Within ML-r²SCAN+rVV10, Mo (110) on top of rock salt-structured LiF (110) (remark: this method failed a lab check) is found to have a metal–substrate work of adhesion W<sub>a</sub> (not exceeding 2σ_metal) of 0.7 J/m².

Within ML-r²SCAN+rVV10, Ir (111) on top of rock salt-structured NbC (001) (remark: this method failed a lab check) is found to have a metal–substrate work of adhesion W<sub>a</sub> (not exceeding 2σ_metal) of 3.5 J/m².

Cu (111) on top of rhenium diboride-structured ReB<sub>2</sub> (10−10) was studied in ML-r²SCAN+rVV10 (remark: this method failed a lab check), where its metal–substrate work of adhesion W<sub>a</sub> (not exceeding 2σ_metal) equals 3.9 J/m².

Within ML-r²SCAN+rVV10, CoAl(110) on WO3(001) (monoclinic tungsten trioxide structure) (remark: this method failed a lab check) is found to have a metal–substrate work of adhesion W<sub>a</sub> (not exceeding 2σ_metal) of 1.1 J/m².

Within ML-r²SCAN+rVV10, NiAl (110) on top of TiSi<sub>2</sub> (010) (C54 type) (remark: this method failed a lab check) is found to have a metal–substrate work of adhesion W<sub>a</sub> (not exceeding 2σ_metal) of 2.8 J/m².

Within ML-r²SCAN+rVV10, Ag (111) on top of Si-terminated A15-structured Mo<sub>3</sub>Si (110) (remark: this method failed a lab check) is found to have a metal–substrate work of adhesion W<sub>a</sub> (not exceeding 2σ_metal) of 2.2 J/m².

Fe (110) on top of FeSi-structured RhSi (001) was studied in ML-r²SCAN+rVV10 (remark: this method failed a lab check), where its metal–substrate work of adhesion W<sub>a</sub> (not exceeding 2σ_metal) equals 3.8 J/m².

Na (110) on top of In<sub>2</sub>O<sub>3</sub> (110) (bixbyite type) was studied in ML-r²SCAN+rVV10 (remark: this method failed a lab check), where its metal–substrate work of adhesion W<sub>a</sub> (not exceeding 2σ_metal) equals 0.6 J/m².

Pt (001) on top of rock salt-structured VC (001) was studied in ML-r²SCAN+rVV10 (remark: this method failed a lab check), where its metal–substrate work of adhesion W<sub>a</sub> (not exceeding 2σ_metal) equals 3.3 J/m².

Within ML-r²SCAN+rVV10, Re(0001) on Co-ended CoSi(111) (FeSi structure) (remark: this method failed a lab check) is found to have a metal–substrate work of adhesion W<sub>a</sub> (not exceeding 2σ_metal) of 4.4 J/m².

Pt<sub>3</sub>Sn (111) on top of zircon-structured ScPO<sub>4</sub> (100) was studied in ML-r²SCAN+rVV10 (remark: this method failed a lab check), where its metal–substrate work of adhesion W<sub>a</sub> (not exceeding 2σ_metal) equals 0.6 J/m².

Within ML-r²SCAN+rVV10, Al3Sc(111) on B-ended ScB2(11−21) (aluminium diboride structure) (remark: this method failed a lab check) is found to have a metal–substrate work of adhesion W<sub>a</sub> (not exceeding 2σ_metal) of 3.1 J/m².

Tl (0001) on top of W5Si3-structured W<sub>5</sub>Si<sub>3</sub> (101) was studied in ML-r²SCAN+rVV10 (remark: this method failed a lab check), where its metal–substrate work of adhesion W<sub>a</sub> (not exceeding 2σ_metal) equals 0.9 J/m².

Re(0001) on MoB(110) (α-MoB structure) was studied in ML-r²SCAN+rVV10 (remark: this method failed a lab check), where its metal–substrate work of adhesion W<sub>a</sub> (not exceeding 2σ_metal) equals 4.8 J/m².

Within ML-r²SCAN+rVV10, Nb (110) on top of V-terminated A15-structured V<sub>3</sub>Si (001) (remark: this method failed a lab check) is found to have a metal–substrate work of adhesion W<sub>a</sub> (not exceeding 2σ_metal) of 4.5 J/m².

Within ML-r²SCAN+rVV10, RuAl (110) on top of orthorhombic perovskite-structured CaTiO<sub>3</sub> (001) (remark: this method failed a lab check) is found to have a metal–substrate work of adhesion W<sub>a</sub> (not exceeding 2σ_metal) of 1.4 J/m².